ZrW2O8 [P213], interstitial H; ML-hybrid DFT (HSE06) (remark: further charges may be stable); transition level below conduction band (0/-1) 0.66 eV
orthorhombic Au₃Pt₂₄Fe₂Al₁₁Ba₂ [No. 65]; ML-DFT (r2SCAN); unscreened plasma energy of free electrons 3.06 eV
CsIn2S3I [Cm]; ML-r2SCAN+rVV10 shifted to the HSE06 gap; refractive index at long wavelengths 2.11
rhombohedral ordered In₀.₅Ga₀.₅AgS₂ [No. 167]; ML-DFT (r2SCAN); r2SCAN gap without the coupling 0.74 eV